Machine-learning estimates, not calculations

cubic BAs (F-43m), Be on B's site next to interstitial Cl by ML-estimated hybrid DFT (HSE06) (remark: shallow levels aren't counted) -> trap level Et − Ev (2-/-) 1.68 eV
cubic ZnS (F-43m), zirconium interstitial migration, zinc-blende, charge state +3 by ML-estimated DFT (r2SCAN) -> migration barrier 1.45 eV